Crystal & Space group & Theory & Interband ε_2 at 1.5 eV \\
\hline
Sc₅TiP₄ & P4/mmm, #123 & ML-r²SCAN & 14.3 \\
Al₃PdGa & Pmmn, #59 & ML-r²SCAN & 34.4 \\
Y₂TiAg₁₀B₄Pd₁₂Au₅ & I4/mmm, #139 & ML-r²SCAN & 24.4 \\
La3Zn3Pd2Au & C2/m & ML-r²SCAN & 22.4 \\
K8PbCa6 & I-42m & ML-r2SCAN+rVV10 & 5.74 \\
CaTi₅Fe₆ & Immm, #71 & ML-r²SCAN & 22.7 \\
Pb₃Ti₂NbO₉ & P3̄m1, #164 & ML-r2SCAN+U & 0.399 \\
SrCuIn₄ & Cmcm, #63 & ML-r²SCAN & 35.7 \\